Estimates for ideal, clean interfaces

According to ML-estimated r2SCAN+rVV10, Al(111) on In2O3(11−20) (corundum structure) (remark: this method failed a lab check: a work of adhesion's change between two substrates) has a separation work of 1.91 J/m2.
At the ML-estimated r2SCAN+rVV10 level, F-43m SiC (100) on top of Cmce Ba2PdF6 (100) shows an ideal work of separation (W_sep) of 3.54 J/m2.
According to ML-estimated r2SCAN+rVV10, P-3m1 ThCu2P2 (10-11) on top of C2/m As2Te3 (001) has an ideal work of separation (W_sep) of 0.82 J/m2.
According to ML-estimated r2SCAN+rVV10, F-43m AlSb (100) on top of F-43m LiAlSi (110) has an ideal work of separation (W_sep) of 0.98 J/m2.
At the ML-estimated r2SCAN+rVV10 level, P-3m1 MgI2(0001) on Fm-3m LiI(100) shows an ideal work of separation (W_sep) of 0.16 J/m2.
According to ML-estimated r2SCAN+rVV10, P4/mbm YB4 (001) on top of Pm-3m YZn (100) has an ideal work of separation (W_sep) of 5.69 J/m2.
According to ML-estimated r2SCAN+rVV10, Fm-3m CeO2(110) on I4/mmm Sr2TiO4(001) has an ideal work of separation (W_sep) of 0.84 J/m2.
According to ML-estimated r2SCAN+rVV10, Cmcm ZrSi (001) on top of Pm-3m CuAu3 (111) has an ideal work of separation (W_sep) of 2.77 J/m2.